# Learned estimates of DFT results for real and hypothetical materials

When tetragonal AlInP₂(001) [zincblende (100)] grown on cubic La(100) is calculated with ML-r2SCAN+rVV10 (remark: this method failed a lab check), the interface separation energy is 2.56 J/m2.

We ran ML-r2SCAN+rVV10 on Y₂ZrGeTe₆(010) surface (#8) and found that its surface energy σ is 0.64 J/m2.

We ran ML-DD-r2SCANH with spin-orbit coupling on Bi₂B₉P₄Br₃Cl₆ (#2) and found that its predicted VBM–CBM gap is 3.42 eV.

We ran ML-r2SCAN on the Sc-Pd-Zn compound Sc₃Pd₁₂Zn (#123) and found that its plasma energy ħω_p is 3.93 eV.